ML-r2SCAN+rVV10 gives a PdBi2 contact to single-layer SnS a unrelaxed work of separation of 0.41 J/m².
ML-r2SCAN+rVV10 gives monolayer WSe2 on HfTe2 a unrelaxed work of separation of 0.26 J/m².
ML-r2SCAN+rVV10 predicts that an Os(0001) contact to single-layer WSSe (S side down) has a unrelaxed work of separation of 1.36 J/m².
ML-r2SCAN+rVV10 gives a ZrTe2 contact to single-layer HfS2 a unrelaxed work of separation of 0.23 J/m².